Estimates for ideal, clean interfaces

{"compound": "L10 MnPt(001) on a tetragonal ZrO2(001) substrate", "method": "ML-r2SCAN+rVV10", "remark": "this method failed a lab check: work of separation", "work of separation [J/m²]": 1.7}
{"compound": "fluorite-type NiSi2(110) on a cubic Ba3SnO(110) substrate", "method": "ML-r2SCAN+rVV10", "work of separation [J/m²]": 1.21}
{"compound": "rhombohedral NdAlO3(0001) on a cubic LaN(100) substrate", "method": "ML-r2SCAN+rVV10", "work of separation [J/m²]": 0.98}
{"compound": "orthorhombic In4Te3(010) on a cubic C(111) substrate", "method": "ML-r2SCAN+rVV10", "work of separation [J/m²]": 1.41}
{"compound": "hexagonal CdSe(10-10) on an orthorhombic RuGa2(010) substrate", "method": "ML-r2SCAN+rVV10", "work of separation [J/m²]": 1.37}
{"compound": "C15 YRh2(110) on a tetragonal Ti5Te4(100) substrate", "method": "ML-r2SCAN+rVV10", "work of separation [J/m²]": 1.83}
{"compound": "Fm-3m PaAs(100) on P6422 TaSi2(0001)", "method": "ML-r2SCAN+rVV10", "work of separation [J/m²]": 2.97}
{"compound": "Sn(100) in contact with MgWO4(−111)", "method": "ML-r2SCAN+rVV10", "remark": "this method failed a lab check: a work of adhesion's change between two substrates", "work of separation [J/m²]": 0.37}